{"compound": "cubic TiN (100)/hexagonal GaS (0001) stack", "method": "ML-r2SCAN+rVV10 with HSE06 band edges", "remark": "this method failed a lab check", "n-type SBH [eV]": 0.09}
{"compound": "ZnNi3Si2", "space_group": "C2/m", "method": "ML-r²SCAN", "bulk modulus B_0 [GPa]": 177}